compound & space group & case & method & remark & result \\
\hline
Al$_{0.6}$Si$_{0.32}$La$_{0.08}$O$_{0.9}$N$_{0.51}$ glass & - & - & ML-r2SCAN meta-GGA & a learned potential made the glass & estimated band gap (tail states included) 3.1 eV \\
largely disordered LuW on an a-HfO$_{2}$ substrate & - & - & ML-r2SCAN meta-GGA & a learned potential made the glass; this method failed a lab check & effective work function 3.4 eV \\
Fm-3m CrN(100) on P-4m2 HgCdTe2(001) [zincblende (100)] & - & - & ML-r2SCAN+rVV10 & this method failed a lab check & work of separation per unit area 0.6 J/m2 \\
Ni5Si3 & I4/mcm & (213) surface & ML-r2SCAN meta-GGA & - & work function 4.9 eV \\